| Compound | Space group | System | Theory | Result |
|---|---|---|---|---|
| Ga2Sr2SiO7 | P21 | neutral v_Ga center, Ga-rich chemical potentials | ML-r2SCAN | defect formation energy 8.88 eV |
| Ni2Lu3VP6O24 | R3 | - | ML-r2SCAN+U | hole effective mass m_h* 11.0 m_0 |